These calculated values have been blurred a little, so none is exact.

The entry for F as an interstitial at the interface of Ge on Si(001) (1.69×10¹⁴ per cm²) records the approximate r2SCAN meta-GGA partitioning energy (bulk Ge minus bulk Si) as about -0.16 eV.
Using approximate HSE06 hybrid DFT, we find that the E(dopant in Al0.25Ga0.75N) − E(dopant in GaN) for the copper interstitial at the interface between Al0.25Ga0.75N and the GaN(0001) substrate (sheet concentration of 2.85×10¹⁴ atoms/cm²) is 0.03 eV.
The approximate HSE06 hybrid DFT data give the E(dopant in Al0.5Ga0.5As) − E(dopant in GaAs) for manganese sitting on aluminum or gallium sites where the Al0.5Ga0.5As layer meets the underlying GaAs(001) (sheet concentration of 1.56×10¹⁴ atoms/cm²) as about 0.04 eV.
The E(dopant in In0.25Ga0.75As) − E(dopant in GaAs) obtained with approximate HSE06 hybrid DFT for the fluorine interstitial at the interface between In0.25Ga0.75As and the GaAs(001) substrate (sheet concentration of 1.56×10¹⁴ atoms/cm²) is about -0.1 eV.
If you need the E(dopant in Al0.25Ga0.75As) − E(dopant in GaAs) for magnesium sitting on aluminum or gallium sites where the Al0.25Ga0.75As layer meets the underlying GaAs(001) (sheet concentration of 1.56×10¹⁴ atoms/cm²), approximate r2SCAN meta-GGA gives -0.03 eV.
Modelling substitutional Sb on Ge or Si sites at the Si0.5Ge0.5/Si(110) interface (sheet concentration of 1.19×10¹⁴ atoms/cm²) (remark: the alloy is an ordered stand-in) with approximate r2SCAN meta-GGA, one finds that the ΔE for impurity transfer (bulk Si → bulk Si0.5Ge0.5) is 0.12 eV.
The approximate r2SCAN meta-GGA E(dopant in In0.5Al0.5P) − E(dopant in In0.5Ga0.5P) for Si substituting for Al, Ga or In at the In0.5Al0.5P/In0.5Ga0.5P(001) interface (sheet concentration of 1.55×10¹⁴ atoms/cm²) is 0.21 eV.
The predicted E(dopant in Al0.25Ga0.75As) − E(dopant in GaAs) for zinc sitting on aluminum or gallium sites where the Al0.25Ga0.75As layer meets the underlying GaAs(001) (sheet concentration of 1.56×10¹⁴ atoms/cm²), using approximate HSE06 hybrid DFT, is about 0.1 eV.
This section concerns cadmium sitting on gallium or indium sites where the In0.5Ga0.5As layer meets the underlying InP(001) (sheet concentration of 1.43×10¹⁴ atoms/cm²), whose E(dopant in In0.5Ga0.5As) − E(dopant in InP) in approximate HSE06 hybrid DFT is -0.41 eV.
The approximate r2SCAN meta-GGA value of the E(dopant in In0.5Al0.5As) − E(dopant in InP) for manganese sitting on aluminum or indium sites where the In0.5Al0.5As layer meets the underlying InP(001) (sheet concentration of 1.43×10¹⁴ atoms/cm²) is 0.0 eV.
For the E(dopant in Al0.25Ga0.75As) − E(dopant in GaAs) of silicon sitting on aluminum or gallium sites where the Al0.25Ga0.75As layer meets the underlying GaAs(001) (sheet concentration of 1.56×10¹⁴ atoms/cm²), approximate HSE06 hybrid DFT yields about 0.03 eV.
